Learned estimates of DFT results for known or invented materials (not first-principles results):

formula; theory; remark; work of separation [J/m^2]
Ir (111)/Nb-terminated NbB2 (0001); ML-r²SCAN+rVV10; this method failed a lab check; 6.33
Cr (110)/HfSi2 (101); ML-r²SCAN+rVV10; this method failed a lab check; 3.76
Sc (0001)/C-terminated W2C (110); ML-r²SCAN+rVV10; this method failed a lab check; 4.29
K (110)/Si2N2O (010); ML-r²SCAN+rVV10; this method failed a lab check; 1.19
Ag(001) on YPO4(100) (zircon structure); ML-r²SCAN+rVV10; this method failed a lab check; 0.64
Ni(111) on TiC(110) (rock salt structure); ML-r²SCAN+rVV10; this method failed a lab check; 4.81
Ag (111)/K-terminated KMgF3 (001); ML-r²SCAN+rVV10; this method failed a lab check; 0.30
Pb(111) on Li2O(111) (antifluorite structure); ML-r²SCAN+rVV10; this method failed a lab check; 0.36
Ag (111)/YB6 (111); ML-r²SCAN+rVV10; this method failed a lab check; 1.42
Pt(111) on MoN(10−11) (δ-MoN structure); ML-r²SCAN+rVV10; this method failed a lab check; 3.76
AgMg(110) on B-ended YB2(0001) (aluminium diboride structure); ML-r²SCAN+rVV10; this method failed a lab check; 3.42
La(001) on MoC(10−11) (tungsten carbide structure); ML-r²SCAN+rVV10; this method failed a lab check; 2.92